Surrogate-model predictions

The Si_Te-V_Cd complex in zinc-blende CdTe was studied in ML-HSE06 (remark: shallow levels aren't counted), where its transition level above valence band (0/-2) equals 0.9 eV.